* SrMgSnNF9 (P21/c): ML-r2SCAN+SOC spin splitting of the valence band 0.00 meV
* Ba2Ga2Se5 (Pbca): ML-r2SCAN+SOC spin splitting of the valence band 0.00 meV
* Tl2Mn3F8 (C2/m): ML-r2SCAN+SOC spin splitting of the valence band 0.00 meV
* Na5AgCl6 (C2/m): ML-r2SCAN+SOC spin splitting of the valence band 0.00 meV
* Sn2Cu2ZrTe5 (C2): ML-r2SCAN+SOC spin splitting of the valence band 54.47 meV
* BiF3 (C2/m): ML-r2SCAN+SOC spin splitting of the valence band 0.00 meV
* BiZn8In7Al8O32 (C2/m): ML-r2SCAN+SOC spin splitting of the valence band 0.00 meV
* Ga2InSe4Cl (C2/m): ML-r2SCAN+SOC spin splitting of the valence band 0.00 meV
* Sr2H3I (P-3m1): ML-r2SCAN+SOC spin splitting of the valence band 0.00 meV
* Mg6Al7O16F (I-42d): ML-r2SCAN+SOC spin splitting of the valence band 0.01 meV
* C7B8CuClN2O2 (P-1): ML-r2SCAN+SOC spin splitting of the valence band 0.00 meV
* K3Br2F (P-3m1): ML-r2SCAN+SOC spin splitting of the valence band 0.00 meV
* B13H8I2O (C2/c): ML-r2SCAN+SOC spin splitting of the valence band 0.00 meV
* RbLiMgO2 (C2/m): ML-r2SCAN+SOC spin splitting of the valence band 0.00 meV
* ScGaHfO5 (P-1): ML-r2SCAN+SOC spin splitting of the valence band 0.00 meV
* Sn8H13C4N3 (P21): ML-r2SCAN+SOC spin splitting of the valence band 8.20 meV
* AgCuCrCl5 (C2/c): ML-r2SCAN+SOC spin splitting of the valence band 0.00 meV
* ordered Cs0.8K0.2F (I4/m): ML-r2SCAN+SOC spin splitting of the valence band 0.00 meV
* K2Hf(PO4)2 (P-3): ML-r2SCAN+SOC spin splitting of the valence band 0.00 meV
* KLaSi(CN2)4 (I-4): ML-r2SCAN+SOC spin splitting of the valence band 0.05 meV
* Ca2BeMoO6 (P4mm): ML-r2SCAN+SOC spin splitting of the valence band 0.03 meV
* CsBeCl3 (R3m): ML-r2SCAN+SOC spin splitting of the valence band 0.58 meV
* Pb5CdAl6S15 (Ama2): ML-r2SCAN+SOC spin splitting of the valence band 3.34 meV
* FrMgAlF6 (Imma): ML-r2SCAN+SOC spin splitting of the valence band 0.00 meV